Surrogate-model predictions

Pm-3m VIr3(100) on P-43m Cu3TaSe4(110) / ML-r²SCAN+rVV10 (remark: this method failed a lab check: work of separation) / interfacial work of separation 2.73 J m-2
BN(110) [F-43m]/LiI(110) [Fm-3m] / ML-r²SCAN+rVV10 / interfacial work of separation 0.31 J m-2
Nb(110) [Im-3m]/CeO$_{2}$(111) [Fm-3m] / ML-r²SCAN+rVV10 (remark: this method failed a lab check: work of separation) / interfacial work of separation 2.83 J m-2
W$_{5}$Si$_{3}$(101) [I4/mcm]/MnPt(101) [P4/mmm] / ML-r²SCAN+rVV10 / interfacial work of separation 3.66 J m-2
Au(110) [Fm-3m]/ThNi$_{2}$(10-11) [P6/mmm] / ML-r²SCAN+rVV10 / interfacial work of separation 3.02 J m-2
Nb$_{2}$B$_{3}$(111) [Cmcm]/TlI(001) [Cmcm] / ML-r²SCAN+rVV10 (remark: this method failed a lab check: work of separation) / interfacial work of separation 0.96 J m-2
DyH$_{2}$(110) [Fm-3m]/Co(100) [Fm-3m] / ML-r²SCAN+rVV10 / interfacial work of separation 2.32 J m-2
Ti$_{4}$O$_{5}$(001) [I4/m]/CdS(10-10) [P6$_{3}$mc] / ML-r²SCAN+rVV10 (remark: this method failed a lab check: work of separation) / interfacial work of separation 0.99 J m-2
ZrGe$_{2}$(010) [Cmcm]/IrGe(001) [Pnma] / ML-r²SCAN+rVV10 / interfacial work of separation 2.93 J m-2
SrPd$_{2}$(111) [Fd-3m]/PbTiO$_{3}$(110) [Pm-3m] / ML-r²SCAN+rVV10 (remark: this method failed a lab check: work of separation) / interfacial work of separation 1.56 J m-2
Fe(110) [Im-3m]/LaMg$_{2}$(100) [Fd-3m] / ML-r²SCAN+rVV10 / interfacial work of separation 2.75 J m-2
Nb$_{4}$O$_{5}$(100) [P4$_{2}$/nmc]/RuO$_{2}$(110) [P4$_{2}$/mnm] / ML-r²SCAN+rVV10 / interfacial work of separation 5 J m-2
MnPt(110) [P4/mmm]/GaAs(110) [F-43m] / ML-r²SCAN+rVV10 (remark: this method failed a lab check: work of separation) / interfacial work of separation 1.99 J m-2
LaMg$_{3}$(110) [Fm-3m]/Sr$_{3}$P$_{2}$O$_{8}$(01-12) [R-3m] / ML-r²SCAN+rVV10 (remark: this method failed a lab check: work of separation) / interfacial work of separation 1.1 J m-2
Ti$_{3}$AlC(100) [Pm-3m]/Pb(110) [Fm-3m] / ML-r²SCAN+rVV10 / interfacial work of separation 1.82 J m-2
Pm-3n W(111) on R-3m PtTe(0001) / ML-r²SCAN+rVV10 / interfacial work of separation 2.96 J m-2
Cr$_{2}$AlC(0001) [P6$_{3}$/mmc]/NiSi$_{2}$(111) [Fm-3m] / ML-r²SCAN+rVV10 / interfacial work of separation 4.17 J m-2
Ti$_{2}$AlN(0001) [P6$_{3}$/mmc]/NiAl(110) [Pm-3m] / ML-r²SCAN+rVV10 / interfacial work of separation 4.55 J m-2
LuMg(110) [Pm-3m]/ZrRu(100) [Pm-3m] / ML-r²SCAN+rVV10 / interfacial work of separation 4.51 J m-2
CuAu(001) [P4/mmm]/ZnCr$_{2}$O$_{4}$(100) [Fd-3m] / ML-r²SCAN+rVV10 (remark: this method failed a lab check: work of separation) / interfacial work of separation 2.29 J m-2
MoC(11-20) [P-6m2]/PbS(100) [Fm-3m] / ML-r²SCAN+rVV10 (remark: this method failed a lab check: work of separation) / interfacial work of separation 1.88 J m-2
LuIr$_{2}$(100) [Fd-3m]/TaP(001) [I4$_{1}$md] / ML-r²SCAN+rVV10 / interfacial work of separation 4.59 J m-2
Pnma Pd3B(010) on Pmmn CuTe(001) / ML-r²SCAN+rVV10 / interfacial work of separation 1.32 J m-2
Na(110) on KBr(110) (rock salt structure) / ML-r²SCAN+rVV10 (remark: this method failed a lab check: a work of adhesion's change between two substrates) / interfacial work of separation 0.22 J m-2